About these data: all values are estimated by a machine-learned model of the named method and are neither calculated nor measured. Some random noise has been added.

Within ML-predicted DFT-r2SCAN, the relaxed separation energy per unit area for W-ended WC (0001) covered first with Mn impurities at 4.3e14 cm⁻² and then with Sr (111) (remark: not checked against measurements) comes to about 2.3 J m⁻².
Turning to Bi substituting for Si at the interface of Si (100) with an overlayer of a-Y₀.₆B₀.₄O₁.₅ (remark: an idealized interface; a learned potential made the glass), the ML-predicted DFT-r2SCAN solute segregation energy (energy with the dopant at its preferred interface site less that with it in the semiconductor) amounts to -0.17 eV.
Property: binding energy (positive if they attract) (between neutral defects); system: a pair made of chromium in an interstitial position and hydrogen on the sulfur site (Cr$_\text{i}$–H$_\text{S}$) in 2H-tungsten(IV) sulfide; ML-predicted DFT-HSE06 value: 1.4 eV.
Using ML-predicted DFT-HSE06, we find that the binding energy (energy released on pairing) for neutral pair from neutral constituents for the Bi-H pair (Bi(Si)–H(Ge)) in zincblende Si0.5Ge0.5 (modeled as an ordered alloy) is 2.3 eV.
In ML-predicted DFT-HSE06, the binding energy (positive if they attract) (between neutral defects) associated with the silicon–sulfur complex (Si(O)–S(i)) in bromellite (beryllium oxide) is about 6.8 eV.
Q: What is the ML-predicted DFT-HSE06 pairing energy (neutral pair from neutral constituents, energy released on pairing) for As on Te's site next to interstitial Mn in ZnTe (F-43m)? A: about 2.2 eV.
The ML-predicted DFT-HSE06 association energy (positive means attraction) for neutral defects for a nearest-neighbor Hf_i–As_O pair in C-type Sc2O3 is 4.5 eV.
The ML-predicted DFT-r2SCAN value of the relaxed separation work for the Ta (110)/YAlO₃ (100) boundary decorated with N at an areal density of 3.9 nm^-2 (remark: not checked against measurements) is about 1.5 J m⁻².
As for an extra Sc atom between lattice sites at the boundary between Si (111) and a film of K (remark: an idealized interface), the solute segregation energy (energy with the dopant at its preferred interface site less that with it in the semiconductor) with ML-predicted DFT-r2SCAN comes out at -2.27 eV.
For a system consisting of the N_i defect at the interface of Si (111) with an overlayer of HfRh₃ (remark: an idealized interface), the ML-predicted DFT-r2SCAN interfacial segregation energy (energy at the preferred interface site, taking the semiconductor interior as zero) is about -1.6 eV.
Method: ML-predicted DFT-r2SCAN; property: interfacial segregation energy (energy at the preferred interface site, taking the semiconductor interior as zero); structure: interstitial Zr at the interface of Si (110) with an overlayer of Zr₅Te₄ (relaxed from COD 8101423) (remark: an idealized interface); value: -3.3 eV.
